# Surrogate-model predictions

ML-HSE06 gives S-site F in paraelectric tin hexathiohypodiphosphate (remark: further charges may be stable) a donor level (+/0) above E_v of 1.51 eV.
ML-DD-RSH-CAM predicts that O vacancy in Ga2HfO5 (space group P-1) (remark: further charges may be stable) has a donor level (+/0) above E_v of 4.58 eV.
ML-r2SCAN with HSE06 band edges gives F on O's site in Zn2Ti3O8 (space group P4332) (remark: further charges may be stable) a donor level (+/0) above E_v of 3.95 eV.
ML-r2SCAN+rVV10 with HSE06 band edges gives Ag-site Sr in AgBiP2Se6 (space group #149) (remark: further charges may be stable) a donor level (+/0) above E_v of 1.58 eV.
ML-r2SCAN with HSE06 band edges gives interstitial Ac in Ac3Si6N11 (space group P-421m) (remark: further charges may be stable) a donor level (+/0) above E_v of 3.62 eV.
ML-DD-RSH-CAM predicts that Zr on Sc's site in CaSc2O4 (space group Cmcm) (remark: further charges may be stable) has a donor level (+/0) above E_v of 5.52 eV.
ML-HSE06 predicts that Se-site S in BaSe2 (barium diselenide) (space group #15) (remark: further charges may be stable) has a donor level (+/0) above E_v of 0.07 eV.
ML-r2SCAN+rVV10 with HSE06 band edges predicts that Cd on Cs's site in CsCdSb (space group P4/nmm) (remark: further charges may be stable) has a donor level (+/0) above E_v of 0.32 eV.
ML-HSE06 gives Sc-site Zr in orthorhombic perovskite samarium scandium oxide (remark: further charges may be stable; 4f levels left out) a donor level (+/0) above E_v of 5.47 eV.
ML-DD-RSH-CAM gives a H interstitial in Li2O (dilithium oxide) (space group #129) (remark: further charges may be stable) a donor level (+/0) above E_v of 5.83 eV.
ML-HSE06 predicts that a N-on-Si antisite in RaSi6ON8 (space group #44) (remark: further charges may be stable) has a donor level (+/0) above E_v of 1.21 eV.
ML-r2SCAN+rVV10 with HSE06 band edges predicts that In-site Mn in InSb (indium monoantimonide) (space group #216) (remark: further charges may be stable) has a donor level (+/0) above E_v of 0.01 eV.
ML-HSE06 predicts that Cd-site Li in MgCd3Te4 (space group #215) (remark: further charges may be stable) has a donor level (+/0) above E_v of 0.08 eV.
ML-r2SCAN with HSE06 band edges predicts that O-site F in LiCuO (space group #139) (remark: further charges may be stable) has a donor level (+/0) above E_v of 1.02 eV.
ML-HSE06 gives interstitial O in TiO(NO3)2 (space group C2/m) (remark: further charges may be stable) a donor level (+/0) above E_v of 1.55 eV.
ML-r2SCAN with HSE06 band edges gives interstitial Pd in BaPdO3 (space group P63mc) (remark: further charges may be stable) a donor level (+/0) above E_v of 2.06 eV.
ML-r2SCAN with HSE06 band edges gives a N-on-Ga antisite in Ga3AlN4 (space group #6) (remark: further charges may be stable) a donor level (+/0) above E_v of 2.01 eV.
ML-r2SCAN with HSE06 band edges predicts that Zn-site Sc in ZnGaAlO4 (space group #63) (remark: further charges may be stable) has a donor level (+/0) above E_v of 4.09 eV.
ML-r2SCAN with HSE06 band edges predicts that the As self-interstitial in B24As3P (space group #160) (remark: further charges may be stable) has a donor level (+/0) above E_v of 1.53 eV.
ML-r2SCAN with HSE06 band edges gives Sr-site Li in SrLaMgTaO6 (space group #7) (remark: further charges may be stable) a donor level (+/0) above E_v of 0.82 eV.
ML-r2SCAN+rVV10 with HSE06 band edges gives Te-site I in Cs2Te3 (space group #36) (remark: further charges may be stable) a donor level (+/0) above E_v of 0.67 eV.
ML-HSE06 predicts that the Tl self-interstitial in Ba2Hf3Tl2PbW3O19 (space group #147) (remark: further charges may be stable) has a donor level (+/0) above E_v of 2.64 eV.
ML-DD-RSH-CAM gives Ga-site Si in GaN (gallium mononitride) (space group #216) (remark: further charges may be stable) a donor level (+/0) above E_v of 3.46 eV.
ML-HSE06 predicts that a missing Se atom in MgSe (magnesium selenide) (space group #216) (remark: further charges may be stable) has a donor level (+/0) above E_v of 2.08 eV.